# Machine-learning estimates

| crystal | functional | remark | gate threshold voltage shift [V] |
|---|---|---|---|
| amorphous SiO2/HfO2 with a dipole layer of V oxide (3.6×10¹⁴ cations/cm²) | ML-r2SCAN | a learned potential made the glass; this method failed a lab check; the HfO2 is largely crystalline | -0.233 |
| amorphous SiO2/HfO2 with a mixed-oxide dipole layer (50% Ca, 50% Pr) | ML-r2SCAN | a learned potential made the glass; this method failed a lab check; the HfO2 is largely crystalline | -0.777 |
| amorphous SiO2/HfO2 with an oxide layer of 75% Ge and 25% Na | ML-r2SCAN | a learned potential made the glass; this method failed a lab check; the HfO2 is largely crystalline | -0.555 |
| amorphous SiO2/HfO2 with a mixed-oxide dipole layer (75% Pb, 25% Ga) | ML-r2SCAN | a learned potential made the glass; this method failed a lab check; the HfO2 is largely crystalline | -0.769 |
| amorphous SiO2/HfO2 with a mixed-oxide dipole layer (75% Sc, 25% La) | ML-r2SCAN | a learned potential made the glass; this method failed a lab check; the HfO2 is largely crystalline | -0.282 |
| amorphous SiO2/HfO2 with a dipole layer of Rb oxide (10.9×10¹⁴ cations/cm²) | ML-r2SCAN | a learned potential made the glass; this method failed a lab check; the HfO2 is largely crystalline | -2.192 |
| amorphous SiO2/HfO2 with a mixed-oxide dipole layer (75% Sr, 25% Ge) | ML-r2SCAN | a learned potential made the glass; this method failed a lab check; the HfO2 is largely crystalline | -0.923 |
| amorphous SiO2/HfO2 with an oxide layer of 75% Ac and 25% Pm | ML-r2SCAN | a learned potential made the glass; this method failed a lab check; the HfO2 is largely crystalline | -0.587 |
| amorphous SiO2/HfO2 with a mixed-oxide dipole layer (50% C, 50% Ti) | ML-r2SCAN | a learned potential made the glass; this method failed a lab check; the HfO2 is largely crystalline | -0.274 |
| amorphous SiO2/HfO2 with an oxide layer of 50% Dy and 50% Rb, at 3.6×10¹⁴ cations/cm² | ML-r2SCAN | a learned potential made the glass; this method failed a lab check; the HfO2 is largely crystalline | -1.199 |
| amorphous SiO2/HfO2 with a mixed-oxide dipole layer (50% Tm, 50% W) | ML-r2SCAN | a learned potential made the glass; this method failed a lab check; the HfO2 is largely crystalline | -0.120 |
| amorphous SiO2/HfO2 with a mixed-oxide dipole layer (50% Nb, 50% Tb) | ML-r2SCAN | a learned potential made the glass; this method failed a lab check; the HfO2 is largely crystalline | -0.189 |
| amorphous SiO2/HfO2 with a dipole layer of Hg oxide (3.6×10¹⁴ cations/cm²) | ML-r2SCAN | a learned potential made the glass; this method failed a lab check; the HfO2 is largely crystalline | -0.661 |
| amorphous SiO2/HfO2 with a mixed-oxide dipole layer (50% Sn, 50% V) | ML-r2SCAN | a learned potential made the glass; this method failed a lab check; the HfO2 is largely crystalline | -0.144 |
| amorphous SiO2/HfO2 with a mixed-oxide dipole layer (75% Ra, 25% Sr) | ML-r2SCAN | a learned potential made the glass; this method failed a lab check; the HfO2 is largely crystalline | -1.187 |
| amorphous SiO2/HfO2 with a mixed-oxide dipole layer (75% Ag, 25% C) | ML-r2SCAN | a learned potential made the glass; this method failed a lab check; the HfO2 is largely crystalline | -0.923 |
| amorphous SiO2/HfO2 with a dipole layer of P oxide (10.9×10¹⁴ cations/cm²) | ML-r2SCAN | a learned potential made the glass; this method failed a lab check; the HfO2 is largely crystalline | -0.478 |
| amorphous SiO2/HfO2 with a mixed-oxide dipole layer (50% Bi, 50% La) | ML-r2SCAN | a learned potential made the glass; this method failed a lab check; the HfO2 is largely crystalline | -0.713 |
| amorphous SiO2/HfO2 with a mixed-oxide dipole layer (50% Bi, 50% Mg) | ML-r2SCAN | a learned potential made the glass; this method failed a lab check; the HfO2 is largely crystalline | -0.590 |
| amorphous SiO2/HfO2 with a mixed-oxide dipole layer (75% Ca, 25% Rb) | ML-r2SCAN | a learned potential made the glass; this method failed a lab check; the HfO2 is largely crystalline | -1.215 |
| amorphous SiO2/HfO2 with an oxide layer of 75% Tb and 25% Tc | ML-r2SCAN | a learned potential made the glass; this method failed a lab check; the HfO2 is largely crystalline | -0.350 |
| amorphous SiO2/HfO2 with a mixed-oxide dipole layer (75% Ti, 25% Al) | ML-r2SCAN | a learned potential made the glass; this method failed a lab check; the HfO2 is largely crystalline | 0.006 |
| amorphous SiO2/HfO2 with an oxide layer of 50% La and 50% V | ML-r2SCAN | a learned potential made the glass; this method failed a lab check; the HfO2 is largely crystalline | -0.386 |
| amorphous SiO2/HfO2 with a mixed-oxide dipole layer (75% Ti, 25% Bi) | ML-r2SCAN | a learned potential made the glass; this method failed a lab check; the HfO2 is largely crystalline | -0.265 |